Machine-learning estimates, not calculations

1. α-Al2O3 (R-3c), Hf on Al's site next to S on O's site: ML-HSE06 (remark: shallow levels aren't counted) transition level for +2/+1 relative to the VBM 1.29 eV
2. ZnSe (F-43m), interstitially diffusing Ta in charge state +2, zinc-blende: ML-estimated r2SCAN kinetic barrier to long-range diffusion 1.36 eV
3. hexagonal La2O3, empty La lattice site next to S on the O sublattice: ML-estimated HSE06 stabilization energy of the pair in S_O(0) + v_La(-3) → S_O–v_La(-3) 0.95 eV
4. β-Ga2O3, In occupying one Ga site and the Sc_Ga substitutional defect on neighbouring sites: ML-HSE06 binding energy (Fermi level at the host's own trapped hole's level) 0.01 eV
5. monoclinic ZrO2, nearest-neighbor pair of a F atom at an interstitial site and a Ni_Zr substitution: ML-predicted HSE06 binding energy (positive if they attract) (Ni_Zr(-3) + F_i(-1) → Ni_Zr–F_i(-4)) -0.09 eV
6. c-Si, extra Cr atom between lattice sites and Te on the Si sublattice side by side: ML-predicted HSE06 (remark: shallow levels aren't counted) ε(+1/0) − E_V 1.1 eV
7. cubic diamond (C), H interstitial and Lu at a site normally held by C side by side: surrogate HSE06 binding energy for E_F pinned at the valence band's top 1.7 eV
8. zinc-blende CdTe, P on Te's site next to interstitial Mn: ML-predicted HSE06 binding energy (positive if they attract) (P_Te(-1) + Mn_i(+1) → P_Te–Mn_i(0)) 0.73 eV
9. HfO2 (Pca21), extra, interstitial copper atom beside magnesium substituting for hafnium: ML-HSE06 binding energy associated with Mg_Hf(-2) + Cu_i(-1) → Mg_Hf–Cu_i(-3) 0.18 eV
10. germanium, one S atom in place of a host Ge atom as a nearest neighbour of P at a site normally held by Ge: ML-HSE06 (remark: shallow levels aren't counted) +1/-1 thermodynamic level (from VBM) 0.74 eV
11. β-Si3N4, interstitial vanadium atom neighboring an interstitial Fe atom: ML-DFT-HSE06 (remark: shallow levels aren't counted) (2-/3-) level's depth below the conduction band minimum 0.1 eV
12. h-BN (P63/mmc), nearest-neighbour configuration of interstitial H and In at a site normally held by B: surrogate HSE06 stabilization energy of the pair in In_B(0) + H_i(+1) → In_B–H_i(+1) 1.3 eV
13. bixbyite In2O3, O interstitial and a single S atom replacing O on neighbouring sites: estimated HSE06 binding energy evaluated at mid-gap 1.98 eV
14. alpha-quartz SiO2 (P3221), Sn-on-Si substitution as a nearest neighbour of the Y-on-Si substitution: ML-predicted HSE06 charge-conserving binding energy for Sn_Si(0) + Y_Si(0) → Sn_Si–Y_Si(0) 0.27 eV
15. zircon, ZrSiO4, +4 state of C(i): ML-predicted HSE06 migration barrier 1.78 eV
16. orthorhombic Si2N2O, 1NN complex of Na substituting for Si with the N monovacancy: estimated HSE06 binding energy of the neutral pair 5.69 eV
17. wurtzite AlN (P63mc), Ag_Al-Ge_Al pair: ML-predicted HSE06 binding energy with the Fermi level at mid-gap 1.11 eV
18. tetragonal SnO, Al on Sn's site next to Na on Sn's site: ML-estimated HSE06 equilibrium binding energy at mid-gap 0.34 eV
19. wurtzite GaN (P63mc), complex of a manganese atom occupying a gallium site and strontium in place of one gallium atom: ML-predicted HSE06 binding energy with pair and constituents neutral 1.14 eV
20. 2H-MoS2 (P63/mmc), La atom occupying a Mo site beside Ag replacing a Mo atom: ML-HSE06 pair binding energy (Ag_Mo(0) + La_Mo(-1) → Ag_Mo–La_Mo(-1)) 0.72 eV
21. SiC, In_Si–V_Si pair in charge state -1, 3C: surrogate HSE06 migration energy 5.32 eV
22. CaF2 (Fm-3m), As_F substitutional defect in the first coordination shell of an extra Mn atom between lattice sites: ML-predicted HSE06 (remark: shallow levels aren't counted) transition level above valence band (+7/+6) 1.43 eV
23. LiTaO3, Ni_i with charge +3, rhombohedral: estimated r2SCAN migration barrier 2.14 eV
24. Hf0.5Zr0.5O2 in hafnia's polar orthorhombic form, with Hf and Zr in alternate (001) planes, Ga_Hf-Fe_i complex: ML-predicted HSE06 binding energy with pair and constituents neutral 3.55 eV
25. rutile SnO2, substitutional arsenic on the oxygen sublattice beside arsenic in place of one oxygen atom: ML-predicted HSE06 (remark: shallow levels aren't counted) E(+4/+2) − E_VBM 1.39 eV
26. ZnS (F-43m), interstitial tantalum diffusion, zinc-blende, charge +1: ML-predicted HSE06 diffusion barrier 1.21 eV
27. zinc-blende InP, vacancy left by a missing In atom immediately neighbouring the Ti-on-In substitution: ML-estimated HSE06 complex binding energy for total charge -1 0.81 eV
28. anatase TiO2, C on the Ti sublattice in the first coordination shell of Se occupying one O site: ML-HSE06 fixed-charge binding energy for C_Ti(0) + Se_O(+4) → C_Ti–Se_O(+4) 2.37 eV
29. crystalline InGaZnO4, with Ga and Zn ordered in rows, Mn interstitial as a nearest neighbour of Al at a site normally held by Zn: estimated HSE06 (remark: shallow levels aren't counted) energy of the +5/+4 transition above the valence band top 0.17 eV
30. ZnTe (F-43m), hydrogen migration by the interstitial mechanism, zinc-blende, charge +1: ML-predicted r2SCAN migration barrier 0.46 eV
31. zinc-blende GaAs, interstitial Co next to interstitial Co: surrogate HSE06 energy lowering upon pairing, Co_i(+1) + Co_i(+1) + 2 e⁻ → Co_i–Co_i(0) -0.04 eV
32. wurtzite BeO, Ca_Be-Li_Be pair: ML-predicted HSE06 binding energy (positive if they attract) (between neutral defects) 0.62 eV